Estimates for ideal, clean interfaces

When Ni$_3$Ge(110) (Pm-3m) on RuGe(100) (P2$_1$3) is calculated with ML-r2SCAN+rVV10 (remark: this method failed a lab check: work of separation), the interface separation energy is 3.96 J/m².
When ThSe(100) (Fm-3m) on KLaTe$_2$(10-14) (R-3m) is calculated with ML-r2SCAN+rVV10 (remark: this method failed a lab check: work of separation), the interface separation energy is 0.57 J/m².
We ran ML-r2SCAN+rVV10 on I4/mcm W5Si3(101) on R-3c TeO3(01-12) (remark: this method failed a lab check: work of separation) and found that its interface separation energy is 5.93 J/m².
When NdHg(111) (Pm-3m) on Ti$_2$InN(0001) (P6$_3$/mmc) is calculated with ML-r2SCAN+rVV10, the interface separation energy is 2.89 J/m².
When Sr$_2$Nb$_5$O$_9$(001) (P4/mmm) on Ta$_4$N$_5$(001) (I4/m) is calculated with ML-r2SCAN+rVV10, the interface separation energy is 3.27 J/m².
When Y$_2$C$_3$(110) (I-43d) on CuI(110) (F-43m) is calculated with ML-r2SCAN+rVV10 (remark: this method failed a lab check: work of separation), the interface separation energy is 1.61 J/m².
When TaON(100) (P2$_1$/c) on NiSi$_3$P$_4$(100) (I-42m) is calculated with ML-r2SCAN+rVV10, the interface separation energy is 1.2 J/m².
When TiAl$_3$(001) (I4/mmm) on InGaSb$_2$(100) (P-4m2) [zincblende (110)] is calculated with ML-r2SCAN+rVV10 (remark: this method failed a lab check: work of separation), the interface separation energy is 1.85 J/m².
We ran ML-r2SCAN+rVV10 on ScGe(111) (Cmcm) on LiBr(110) (Fm-3m) (remark: this method failed a lab check: work of separation) and found that its interface separation energy is 0.38 J/m².
We ran ML-r2SCAN+rVV10 on Pd(111) (Fm-3m) on ScTaO$_4$(110) (P2/c) (remark: this method failed a lab check: work of separation) and found that its interface separation energy is 1.17 J/m².
When Ta(100) (Im-3m) on YPtSb(100) (F-43m) is calculated with ML-r2SCAN+rVV10 (remark: this method failed a lab check: work of separation), the interface separation energy is 2.84 J/m².
When R3m BaTiO3(11-20) on Fm-3m Li2S(110) is calculated with ML-r2SCAN+rVV10, the interface separation energy is 1.23 J/m².
When YbSi$_2$(10-11) (P6/mmm) on Ag$_3$Sn(001) (Pmmn) is calculated with ML-r2SCAN+rVV10, the interface separation energy is 1.36 J/m².
When ThTe(110) (Pm-3m) on GdScO$_3$(100) (Pnma) is calculated with ML-r2SCAN+rVV10 (remark: this method failed a lab check: work of separation), the interface separation energy is 1.88 J/m².
We ran ML-r2SCAN+rVV10 on CuAlTe$_2$(110) (I-42d) on GeTe(11-20) (R3m) and found that its interface separation energy is 0.75 J/m².
When P63/mmc Cd(10-10) on P42/mnm CoF2(101) is calculated with ML-r2SCAN+rVV10 (remark: this method failed a lab check: work of separation), the interface separation energy is 0.66 J/m².
When MnGa(001) (P4/mmm) on TaNi$_2$(112) (I4/mmm) is calculated with ML-r2SCAN+rVV10, the interface separation energy is 4.32 J/m².
When V$_5$Si$_3$(101) (I4/mcm) on Cu$_3$Sn(100) (Pmmn) is calculated with ML-r2SCAN+rVV10, the interface separation energy is 3.04 J/m².
We ran ML-r2SCAN+rVV10 on Im-3m Fe(100) on Fm-3m NaF(100) (remark: this method failed a lab check: work of separation) and found that its interface separation energy is 0.23 J/m².
We ran ML-r2SCAN+rVV10 on Pnma TiSi(210) on I41/amd MoB(001) and found that its interface separation energy is 3.67 J/m².
We ran ML-r2SCAN+rVV10 on Pt$_3$Si(11-1) (C2/m) on TmIn$_3$(100) (Pm-3m) and found that its interface separation energy is 3.12 J/m².
When Im-3m Nb(100) on P-6m2 MoP(10-10) is calculated with ML-r2SCAN+rVV10, the interface separation energy is 4.89 J/m².
When KI(100) (Fm-3m) on BaTiO$_3$(100) (P4mm) is calculated with ML-r2SCAN+rVV10, the interface separation energy is 0.42 J/m².
When Fd-3m LuRh2(110) on P-31m Ta2N(10-10) is calculated with ML-r2SCAN+rVV10, the interface separation energy is 4.12 J/m².
We ran ML-r2SCAN+rVV10 on HfSiS(001) (P4/nmm) on V$_2$GaC(0001) (P6$_3$/mmc) and found that its interface separation energy is 2.85 J/m².
When Cr$_5$B$_3$(101) (I4/mcm) on Mo$_2$B(001) (I4/mcm) is calculated with ML-r2SCAN+rVV10, the interface separation energy is 6.24 J/m².
When HfSi$_2$(010) (Cmcm) on Ba$_2$CaWO$_6$(110) (I4/m) is calculated with ML-r2SCAN+rVV10 (remark: this method failed a lab check: work of separation), the interface separation energy is 1.84 J/m².
We ran ML-r2SCAN+rVV10 on I4/mcm Ta2Ni(101) on Fm-3m TaC(100) and found that its interface separation energy is 4.08 J/m².
We ran ML-r2SCAN+rVV10 on CaAl$_4$O$_7$(100) (C2/c) on TmN(100) (Fm-3m) and found that its interface separation energy is 0.92 J/m².
When Cmcm TiSi2(010) on Fm-3m ScN(100) is calculated with ML-r2SCAN+rVV10 (remark: this method failed a lab check: work of separation), the interface separation energy is 1.84 J/m².
When R-3c Al2O3(0001) on Fm-3m ThO2(111) is calculated with ML-r2SCAN+rVV10, the interface separation energy is 1.42 J/m².
When SrTl(110) (Pm-3m) on CuInSe$_2$(110) (I-42d) is calculated with ML-r2SCAN+rVV10 (remark: this method failed a lab check: work of separation), the interface separation energy is 1.35 J/m².